Rough figures, taken from calculations and perturbed at random

{"formula": "wurtzite AlN", "case": "Hf_Al substitutional defect paired with an interstitial N atom at nearest-neighbour distance", "xc": "approximate HSE06", "binding energy for Hf_Al(+1) + N_i(-1) → Hf_Al–N_i(0) [eV]": 1.26}
{"formula": "zinc-blende CdTe", "case": "nearest-neighbour configuration of a vacant Te site and a vacant Te site", "xc": "approximate HSE06", "complex binding energy for total charge 0 [eV]": 0.13}